Estimates, from a fitted model

# ML-estimated bulk modulus B [GPa]; ML-estimated atomic volume [Å³]
Ni8RuS8: 118 14.07
Y6Mg12H4C5N20: 92 12.07
Fe8 Ta1 Ti3: 204 12.85
O24 Pr6 Si1 Sn6 Sr1: 178 13.29
F: 4.01 15.15
SbTe2: 35.3 32.0